Machine-learned estimates follow: all values approximate what the named method would give, and none is a calculation or measurement. Some random noise has been added.

The ML-HSE06 value of the pairing energy (isolated neutral defects minus neutral pair, positive if bound) for Se occupying one O site paired with a single Al interstitial at nearest-neighbour distance in Y2O3 (Ia-3) is 0.4 eV.
For reference, the ML-r2SCAN dopant segregation energy (positive if the dopant prefers the semiconductor interior to every interface site) for Mo on Si(111) with a substitutional P atom at the interface (remark: an idealized interface) is -1.1 eV.
For an interstitial Fe atom at the interface of Si(111) with an overlayer of Zn (remark: an idealized interface), we find the ML-r2SCAN solute segregation energy (energy with the dopant at its preferred interface site less that with it in the semiconductor) to be about -2.3 eV.
The separation energy per unit area (after relaxation, impurity kept on the side that minimizes the energy) that ML-r2SCAN assigns to Ti-ended PbTiO3(100) (tetragonal perovskite structure) covered first with Al at 0.75 monolayer coverage and then with Co(0001) (remark: not checked against measurements) is about 1.51 J/m².
Our ML-HSE06 estimate of the neutral-interstitial binding energy for Ge (Fd-3m) containing one vanadium atom in an interstitial position attached to a monovacancy with four Si substituted in its first shell is 3.8 eV.
System: the Pt(111)/O-ended PtCoO2(0001) (delafossite structure) interface after the addition of 1.3e15 H atoms per square centimetre (remark: this method has passed no lab check, and failed one on pairs that react); functional: ML-r2SCAN+rVV10; work of separation: 1.1 J/m2.
For the nearest-neighbour configuration of substitutional Au on the Si site and the Si vacancy in ZrSiO4, ML-HSE06 gives the pair binding strength (energy by which the neutral pair lies below its separate neutral constituents) as about 1.93 eV.
Going by ML-r2SCAN, the work of separation (relaxed, with the impurity staying on whichever surface gives the lower energy) for W(110) on Y2SiO5(-111) (X2 oxyorthosilicate structure) with 10.6 atoms of Al per square nanometre trapped beneath the film (remark: not checked against measurements) should be 1.4 J/m².
As for the Pd(001)-on-Si3N4(0001) (β-silicon nitride structure) interface carrying S at 1/3 monolayer coverage (remark: not checked against measurements), the relaxed work of separation (impurity left on the energetically preferred surface) with ML-r2SCAN comes out at 0.7 J/m².
If you need the interface segregation energy (lowest-energy interface site minus semiconductor bulk site) for a single C interstitial at the interface that Si(001) forms with YSe (remark: an idealized interface), ML-r2SCAN gives -2.4 eV.
At the ML-HSE06 level, the defect-pair binding energy (all species neutral, positive for attraction) for the nearest-neighbour pair of an interstitial vanadium atom and Cd on the Si sublattice in SiC (P63mc) is 3.6 eV.
The value we adopt for the ML-r2SCAN+rVV10 separation energy per unit area (after relaxation, impurity kept on the side that minimizes the energy) of the Al(111)/CrB-type TaB(101) interface after the addition of O impurities at 9.3e14 cm⁻² (remark: this method has passed no lab check, and failed one on pairs that react) is about 1.59 J/m2.
For the C interstitial bound to a vacancy with four Sn on neighbouring lattice sites in Si (remark: all defects neutral), the ML-HSE06 interstitial trapping energy is about 4.1 eV.
The short answer is that the ML-HSE06 pairwise binding energy for interstitial Pt next to Y substituting for Ge in Ge (Fd-3m) (remark: all defects neutral) is 2.69 eV.
This section concerns the nearest-neighbour pair of an extra Ti atom between lattice sites and Sb substituting for Ge in germanium, whose pair binding energy (neutral charge states, negative if unbound) in ML-HSE06 is 0.0 eV.
